# Estimates from a network trained on simulations for possibly hypothetical materials

ML-HSE06 with spin–orbit coupling gives the ZnMgS (Zn fraction 0.1875)–SiGe (Ge fraction 0.09375) heterointerface, strained to Ge (001) (remark: this method failed a lab check) a VBO (first layer relative to the second layer) of -2.1 eV.
ML-HSE06 with spin–orbit coupling gives the InGaAs (In fraction 0.8125)–GaAsSb (Sb fraction 0.8125) heterointerface, strained to GaSb (110) (remark: this method failed a lab check) a VBO (first layer relative to the second layer) of -0.5 eV.
ML-HSE06 with spin–orbit coupling gives the GeSn (Sn fraction 0.125)–SiGe (Ge fraction 0.375) heterointerface, strained to Ge (110) (remark: this method failed a lab check) a VBO (first layer relative to the second layer) of 0.6 eV.
ML-HSE06 with spin–orbit coupling predicts that In0.625Ga0.375As0.6875P0.3125/Zn0.1875Cd0.8125Se on InP(110) (remark: this method failed a lab check) has a VBO (first layer relative to the second layer) of 0.6 eV.
ML-HSE06 with spin–orbit coupling predicts that the Hg0.125Mg0.875Se0.625Te0.375–Al0.6875Ga0.3125As0.125Sb0.875 heterointerface, strained to InAs (110) (remark: this method failed a lab check) has a VBO (first layer relative to the second layer) of -1.4 eV.
ML-HSE06 with spin–orbit coupling gives the GaAsSb (Sb fraction 0.5625)–Hg0.3125Zn0.6875Se0.375Te0.625 heterointerface, strained to GaSb (001) (remark: this method failed a lab check) a VBO (first layer relative to the second layer) of 0.5 eV.
ML-HSE06 with spin–orbit coupling predicts that the ZnSeTe (Te fraction 0.375)–MgSSe (Se fraction 0.75) heterointerface, strained to MgSe (001) (remark: this method failed a lab check) has a VBO (first layer relative to the second layer) of 1.5 eV.
ML-HSE06 with spin–orbit coupling gives the In0.3125Al0.125Ga0.5625As0.25P0.75–AlGaAs (Al fraction 0.375) heterointerface, strained to GaAs (001) (remark: this method failed a lab check) a VBO (first layer relative to the second layer) of -0.2 eV.